Rough figures, taken from calculations and perturbed at random

According to approximate DFT-HSE06, the O–Si complex (O_i–Si_Zr) in monoclinic ZrO2 (remark: the host may rearrange around Si_Zr–O_i(+2)) has a binding energy (positive if they attract) (Si_Zr(0) + O_i(+2) → Si_Zr–O_i(+2)) of 1.09 eV.

According to approximate DFT-HSE06, the vacancy–Be complex (Vac_B–Be_B) in c-BAs has a binding energy (positive if they attract) (Fermi level at the valence band's top) of 0.62 eV.